Estimated by a model fitted to DFT

{"formula": "zinc-blende InP", "sg": "F-43m", "case": "B on the In sublattice paired with one C atom in place of a host In atom at nearest-neighbour distance", "xc": "ML-predicted HSE06", "binding energy (positive if they attract) (Fermi level at the valence band's top) [eV]": 0.1}
{"formula": "theta-Al2O3", "sg": "C2/m", "case": "F_O substitution next to a Sn atom occupying an Al site", "xc": "ML-predicted HSE06", "binding energy (positive if they attract) (F_O(-1) + Sn_Al(-1) → F_O–Sn_Al(-2)) [eV]": 1.62}